Machine-learning estimates for possibly hypothetical materials.

Q: What does ML-RPBE give for a (010)-oriented surface of Cu$_{3}$CaSb$_{2}$ (Cmmm)?
A: The RPBE adsorption energy of CO is -0.5 eV.